Rough figures, taken from calculations and perturbed at random.

Result for sample 11 of silicon contacted by amorphous Ti0.50Si0.50 with the Si atom at site 3 of plane 2 (adjacent to 3 Ti and 3 Si) replaced by Se, approximate HSE06 with spin–orbit coupling level, segregation energy with respect to a bulk site: -1.85 eV.
When interstitial In in the amorphous film of an a-Ti0.50Si0.50/Si contact (site 1, 3 Ti and 6 Si neighbors, sample 11) is treated with approximate r²SCAN (VASP, relaxed, spin orbit: False), the segregation energy with respect to a bulk site is -1.26 eV.
For a system consisting of substitutional B on Ge site 2 with 3 Ti and 1 Si neighbors in layer 1 of the Si0.5Ge0.5/amorphous Ti0.62(Si,Ge)0.38 interface (sample 3), the approximate r²SCAN (VASP, relaxed) segregation energy with respect to a bulk site is -0.03 eV.
[approximate HSE06 with spin–orbit coupling] The segregation energy with respect to a bulk site for the Sn-for-Si substitution at plane 2, site 1 (4-fold coordinated by Si) in a-Pt0.50Si0.50-on-Si contact sample 2 is about -0.06 eV.
Turning to the P-for-Si substitution at plane 2, site 1 (4-fold coordinated by Si) in a-Ti0.50Si0.50-on-Si contact sample 1, the approximate HSE06 with spin–orbit coupling segregation energy with respect to a bulk site amounts to about -0.83 eV.
For the In-doped Si0.5Ge0.5/a-Ti0.50(Si,Ge)0.50 junction (wide sample 9, dopant on Si site 2 in plane 1, next to 1 Ti + 1 Ge + 3 Si), approximate HSE06 with spin–orbit coupling gives the segregation energy with respect to a bulk site as about -1.16 eV.
The approximate r²SCAN (VASP, relaxed, force limit: 0.01) prediction for the segregation energy with respect to a bulk site of the P-on-Ge defect in atomic layer 4 (site 4, next to 1 Ge and 3 Si atoms) of the Si0.5Ge0.5/amorphous Ti0.33(Si,Ge)0.67 junction, sample 2 is -0.4 eV.
Note on In_Si in the film at the a-Ti0.50Si0.50/Si interface (sample 16, site 1, neighbors: 4 Ti, 2 Si): segregation energy with respect to a bulk site with approximate r²SCAN (VASP, relaxed, spin orbit: False) is -1.75 eV.
[approximate r²SCAN (VASP, relaxed)] The segregation energy with respect to a bulk site for S for Si in the film (site 12, with 7 Ti as neighbours) at a contact of amorphous Ti0.50Si0.50 on Si, sample 13 is about -3.13 eV.
Note that the approximate r²SCAN (VASP, relaxed, force limit: 0.01) segregation energy with respect to a bulk site for As for Si in plane 3 (site 1, with 3 Ge and 1 Si as neighbours) at a contact of amorphous Ti0.50(Si,Ge)0.50 on Si0.5Ge0.5, sample 7 is about -0.4 eV.
Approximate HSE06 with spin–orbit coupling puts the segregation energy with respect to a bulk site for sample 3 of silicon contacted by amorphous Zr0.50Si0.50 with the Si atom at site 2 of plane 1 (adjacent to 1 Zr and 3 Si) replaced by B at -0.6 eV.
Note that the approximate r²SCAN (VASP, unrelaxed) segregation energy with respect to a bulk site for the Se-for-Si substitution at plane 1, site 1 (4-fold coordinated by Si) in a-Ti0.50Si0.50-on-Si contact sample 20 is about -1.01 eV.
The predicted segregation energy with respect to a bulk site for Ga_Si at the a-Ti0.50(Si,Ge)0.50/Si0.5Ge0.5 interface (wide sample 7, layer 2, site 1, nearest neighbors: 2 Ge, 2 Si), using approximate HSE06 with spin–orbit coupling, is -0.7 eV.
For Ga_Si in the film at the a-Ni0.50Si0.50/Si interface (sample 3, site 10, neighbors: 7 Ni, 2 Si), the approximate HSE06 with spin–orbit coupling segregation energy with respect to a bulk site is about -1.1 eV.
Using approximate r²SCAN (Ansatz, on VASP's structure), we find that the segregation energy with respect to a bulk site for As for Si in the film (site 11, with 4 Ti and 3 Si as neighbours) at a contact of amorphous Ti0.50Si0.50 on Si, wide sample 5 is -0.5 eV.
At the approximate HSE06 with spin–orbit coupling level, the segregation energy with respect to a bulk site for sample 23 of silicon contacted by amorphous Ti0.50Si0.50 with the Si atom at site 1 of plane 1 (adjacent to 1 Ti and 4 Si) replaced by Al is -1.31 eV.
Estimated segregation energy with respect to a bulk site for Al substituting for Ge in an amorphous Ti0.62(Si,Ge)0.38 contact film on Si0.5Ge0.5 (sample 4, site 6, 7 Ti and 2 Si neighbors) (approximate HSE06 (VASP, unrelaxed)): about -0.14 eV.
